# Output of a DFT surrogate for known or invented materials

compound & space group & theory & remark & result \\
\hline
Mn$_2$Zn$_2$IrPtGa$_2$ & P$\bar{4}$m2 & ML-r²SCAN & - & color coordinate L* 74.8 \\
Sm$_6$FeRh$_2$Pd & R3 & ML-r²SCAN & - & lowest plasmon excitation energy 11.3 eV \\
HfV$_2$Zn$_4$ & P$\bar{6}$m2 & ML-r²SCAN & - & average imaginary part of the interband relative permittivity (800–2500 nm) 36.5 \\
BaBPO$_5$ (barium borophosphate) & P3$_1$21 & ML-r²SCAN shifted to the HSE06 gap & - & ordinary refractive index at 589 nm 1.66 \\
Fe$_2$PtY & R$\bar{3}$m & ML-r²SCAN & - & degree of transport spin polarisation 44 % \\
La$_4$Pt$_2$Ga$_5$ & P2/m & ML-r²SCAN & - & imaginary part of the interband dielectric function at 1.25 eV 30.8 \\
Sc$_7$Au$_3$B$_2$ & Cmmm & ML-r²SCAN & - & λ$_{dip}$ (reflectance) 498 nm \\
Te$_2$O$_5$(001) with an YGe$_3$(010) overlayer & - & ML-r²SCAN+rVV10 with HSE06 band edges & this method failed a lab check & p-type Schottky barrier height 2.80 eV \\